These calculated values have been blurred a little, so none is exact.

Going by approximate HSE06, the energy relative to the main interface site (in place of Ga, in the first atomic layer of In0.5Ga0.5P) for Cd substituting for Ga or In at the In0.5Ga0.5P/GaAs(001) interface (1.56×10¹⁴ atoms/cm²) should be about 0.0 eV.
The table lists the approximate r2SCAN energy relative to the main interface site (in place of In, in the eighth atomic layer of In0.5Ga0.5P) for Si replacing Al, Ga or In at the interface of In0.5Al0.5P grown on (001) In0.5Ga0.5P (1.55×10¹⁴ atoms/cm²) as -0.03 eV.
According to approximate r2SCAN, the energy relative to the main interface site (in place of Si, in the sixth atomic layer of Si) for Bi replacing Ge or Si at the interface between Si0.75Ge0.25 and the Si(001) substrate (1.69×10¹⁴ atoms/cm²) (remark: the alloy is an ordered stand-in) equals about 0.01 eV.
The approximate r2SCAN prediction for the energy relative to the main interface site (in place of Ge, in the second atomic layer of Si0.5Ge0.5) of the Si0.5Ge0.5/Ge(001) heterojunction with an interfacial Ge or Si atom replaced by Te (1.55×10¹⁴ atoms/cm²) (remark: the alloy is an ordered stand-in) is 0.02 eV.
The approximate r2SCAN data give the energy relative to the main interface site (in place of In, in the second atomic layer of In0.5Ga0.5As) for Sn substituting for Ga or In at the In0.5Ga0.5As/InP(001) interface (1.43×10¹⁴ atoms/cm²) as about -0.05 eV.
Within the approximate r2SCAN approximation, the energy relative to the main interface site (in place of Si, in the second atomic layer of Si) for a substitutional Zn impurity (Ge or Si site) at the Ge-on-Si(110) interface (1.59×10¹⁴ atoms/cm²) takes the value 0.68 eV.
In the case of Al in place of Ge or Si at the interface of Si0.5Ge0.5 on Si(001) (1.69×10¹⁴ per cm²) (remark: the alloy is an ordered stand-in), the energy relative to the main interface site (in place of Si, in the interior of Si0.5Ge0.5) from approximate HSE06 is -0.10 eV.
Going by approximate HSE06, the energy relative to the main interface site (in place of As, in the first atomic layer of In0.5Al0.5As) for N substituting for As or P at the In0.5Al0.5As/InP(001) interface (1.43×10¹⁴ atoms/cm²) should be about -0.08 eV.
If approximate r2SCAN is used for As replacing Ge or Si at the interface between Si0.5Ge0.5 and the Si(110) substrate (1.19×10¹⁴ atoms/cm²) (remark: the alloy is an ordered stand-in), the resulting energy relative to the main interface site (in place of Si, in the first atomic layer of Si) is about -0.05 eV.
The energy relative to the main interface site (in place of Si, in the second atomic layer of Si) for a substitutional C impurity (Ge or Si site) at the Ge-on-Si(001) interface (1.69×10¹⁴ atoms/cm²), according to approximate r2SCAN, is 0.0 eV.
The energy relative to the main interface site (in place of N, in the fourth atomic layer of GaN) that approximate HSE06 assigns to S incorporated on the N sublattice at the AlN-on-GaN(0001) interface (2.85×10¹⁴ atoms/cm²) is 0.03 eV.
If you need the energy relative to the main interface site (in place of In, in the interior of In0.5Al0.5As) for Ge substituting for Al or In at the In0.5Al0.5As/InP(001) interface (1.43×10¹⁴ atoms/cm²), approximate r2SCAN gives about 0.02 eV.
At the approximate r2SCAN level, the energy relative to the main interface site (as an interstitial, in the interior of Si) for the Si0.75Ge0.25/Si(110) interface containing Na interstitials (1.19×10¹⁴ atoms/cm²) (remark: the alloy is an ordered stand-in) is 0.2 eV.
We report the approximate HSE06 energy relative to the main interface site (in place of Si, in the third atomic layer of Si) for Te in place of Ge or Si at the interface of Ge on Si(001) (1.69×10¹⁴ per cm²) as about 0.0 eV.
Result for the Si0.5Ge0.5/Si(110) interface containing H interstitials (1.19×10¹⁴ atoms/cm²) (remark: the alloy is an ordered stand-in), approximate HSE06 level, energy relative to the main interface site (as an interstitial, in the interface): about -0.02 eV.
